Within ML-DFT (r2SCAN), Tl7Ta3O18 [C2/m] is found to have a predicted energy band gap of 0.71 eV. Within ML-DFT (r2SCAN), La6Fe2Se3S3O6 [P-1] is found to have a low-frequency dielectric constant of 22.5. Within ML-r²SCAN+rVV10, CsInO [C2/m] is found to have an electron effective mass of 0.47 m_0. Within ML-r²SCAN and r²SCAN+rVV10, Mg4Se2I3F9 [Fm-3m] is found to have a clamped-ion dielectric permittivity ε(∞) of 3.85. the In0.5Al0.4375Ga0.0625P/InGaP (In content 50%) heterojunction, coherently strained to (001)-oriented Al0.1875Ga0.8125As was studied in ML-HSE06 with spin–orbit coupling (remark: this method failed a lab check), where its barrier height for electrons going from the first layer to the second layer equals -0.01 eV. The (20-1) surface of Li2CrVS4 [C2/m] was studied in ML-r²SCAN+D4, where its surface energy σ equals 0.57 J/m². LaNi2BiO5 [C2] (at 300 kelvin) was studied in ML-r²SCAN+U, where its phonon thermal conductivity of the isotopically pure crystal equals 2.04 W/mK. Within ML-DFT (r2SCAN), SmCoGa2 [Cmmm] is found to have a bulk modulus B_0 of 91 GPa. Within ML-DFT (r2SCAN), the (110) Sr2SnF8 surface [C2/m] (from the bulk band edges) is found to have an ionisation energy of 8.02 eV. Within ML-hybrid DFT (HSE06), a-Se-Ga-Si-Te (29 at.% Ga, 18 at.% Si and 4 at.% Te, balance Se) (remark: a learned potential made the glass) is found to have a predicted bandgap energy with band tails omitted of 2.39 eV. MgScIr2RuRh [P4mm] was studied in ML-DFT (r2SCAN), where its bulk modulus B_0 equals 203 GPa. Within ML-r²SCAN+rVV10, trigonal BiPO4(10-10)/orthorhombic BaI2(001) (remark: this method failed a lab check) is found to have an interface separation energy of 0.48 J/m². Within ML-DFT (r2SCAN), W2MoMn5B2 [P4/mbm] is found to have a rigidity modulus of 159 GPa. Within ML-DFT (r2SCAN), the (20-1) BeGaAlTe4 surface [P21] (from the bulk band edges) is found to have an ionisation energy of 5.44 eV. Ga_{Ti} in Mg6TiO8 [Fm-3m] was studied in ML-hybrid DFT (HSE06) (remark: further charges may be stable), where its acceptor level (0/-) above E_v equals 0.77 eV. Ni_{Cu} in K4Cu2Te2S [Pbcn] was studied in an ML model of the study of a defect (r²SCAN, against HSE06's band edges) (remark: further charges may be stable), where its ΔH_f of the defect at E_F = E_VBM + E_g/2 in its most favorable growth limit equals 0.78 eV. The (110) surface of Rb2PbSe2 [P21/c] was studied in ML-r²SCAN+rVV10, where its ionisation energy equals 3.51 eV. the (110) Y3Nb2Fe2Ge8 surface [P4/mmm] was studied in ML-DFT (r2SCAN), where its surface energy σ equals 1.39 J/m². the (010) Y2Co2Ge3 surface [Cmcm] was studied in ML-DFT-PBEsol, where its E_vac − E_F equals 3.07 eV. the (011) CsMnZrF7 surface [Cmcm] was studied in ML-r²SCAN+U+rVV10, where its surface energy σ equals 0.49 J/m². amorphous silicon yttrium aluminum oxide (Si0.6Y0.32Al0.08O1.8) was studied in ML-r²SCAN with HSE06's shift (remark: a learned potential made the glass; this method failed a lab check), where its predicted Tauc band gap equals 6.50 eV. the (11-20) SrNiFe4Se8 surface [R3m] was studied in ML-r²SCAN+U, where its surface energy σ equals 0.39 J/m². Within ML-r²SCAN and r²SCAN+rVV10, Tl2BeSnTe4 [I-42m] is found to have a low-frequency dielectric constant of 28.6. Within ML-DFT (r2SCAN), a dilute Nb solute in Ni [Fm-3m] is found to have a dissolution energy from the elemental solute of -0.56 eV.